Approximate values from a learned model for possibly hypothetical materials (not first-principles results).

[ML-r2SCAN with HSE06 band edges] FeSn on 3C-SiC(001) (remark: this method failed a lab check): electron barrier height = 0.41 eV
[ML-r2SCAN with HSE06 band edges] WNi4 on Ge(110) (remark: this method failed a lab check): electron barrier height = 0.58 eV
[ML-r2SCAN with HSE06 band edges] Hf2Ni on top of H-terminated diamond(001) (remark: this method failed a lab check): electron barrier height = 4.47 eV
[ML-r2SCAN with HSE06 band edges] IrGa on top of InGaP2(001) (remark: this method failed a lab check): electron barrier height = 0.82 eV
[ML-r2SCAN with HSE06 band edges] PtSi on top of ZnO(000-1) (remark: this method failed a lab check): electron barrier height = 0.26 eV
[ML-r2SCAN with HSE06 band edges] ErH2 on top of AlGaAs2(001) (remark: this method failed a lab check; 4f levels left out): electron barrier height = 0.56 eV
[ML-r2SCAN with HSE06 band edges] ScFe2 on top of AlN(0001) (remark: this method failed a lab check): electron barrier height = 2.99 eV
[ML-r2SCAN with HSE06 band edges] AuSb2 on top of ZnO(000-1) (remark: this method failed a lab check): electron barrier height = 0.74 eV